Machine-learning estimates, not calculations

Compound  Theory  Remark  Separation work [J/m^2]
Pm-3m PrB6(111) deposited on P-3m1 NiTe2(0001)  surrogate r²SCAN+rVV10  -  0.68
Fm-3m Al(100) deposited on R-3m Ti5Al2C3(0001)  surrogate r²SCAN+rVV10  -  3.97
P4_12_12 TeO2(101) deposited on Pna2_1 BeSiN2(010)  surrogate r²SCAN+rVV10  -  2.14
Fm-3m VN(100) deposited on P6_3mc ZnS(10-10)  surrogate r²SCAN+rVV10  this method failed a lab check: work of separation  0.6
Fm-3m HgPo(100) deposited on P4_2/nmc ZrO2(100)  surrogate r²SCAN+rVV10  this method failed a lab check: work of separation  0.54
Im-3m Mo(111) deposited on R-3m Sb(0001)  surrogate r²SCAN+rVV10  -  2.78
P42/mnm Ti2N(210) on Fm-3m TiC(100)  surrogate r²SCAN+rVV10  -  3.52
R-3m Bi(01-12) deposited on P2_13 RuSi(100)  surrogate r²SCAN+rVV10  this method failed a lab check: work of separation  1.93
Im-3m V(111) deposited on P-3m1 La2O2Se(0001)  surrogate r²SCAN+rVV10  this method failed a lab check: work of separation  2.84
P2_1/c Co2Al9(101) deposited on Fm-3m TaN(100)  surrogate r²SCAN+rVV10  -  2.44
Pbca ZnSb(001) deposited on P-3m1 MgI2(01-11)  surrogate r²SCAN+rVV10  -  0.2
Pm-3m ErMg(100) deposited on P2_1 HfZrO4(001) [ferroelectric hafnia (100)]  surrogate r²SCAN+rVV10  this method failed a lab check: work of separation  3.18
P6_422 TaSi2(0001) deposited on Pbcn FeAl3Si2(110)  surrogate r²SCAN+rVV10  -  2.96
P4/mmm TaRu(110) deposited on P6_3/mmc Cr2AlC(0001)  surrogate r²SCAN+rVV10  -  5.38
P6_3/mmc RhTe(10-11) deposited on Cmc2_1 Cs2S3(110)  surrogate r²SCAN+rVV10  this method failed a lab check: work of separation  0.65
I4/mcm W2B(001) on Pm-3m Sr3SnO(100)  surrogate r²SCAN+rVV10  -  2.3